Surrogate-model predictions for possibly hypothetical materials (not simulated directly).

a-Al31.4Lu4.5Mg3.7La1.2O59.3 / ML-r2SCAN with HSE06's shift (remark: a learned potential made the glass; this method failed a lab check) / estimated Tauc gap: 5.8 eV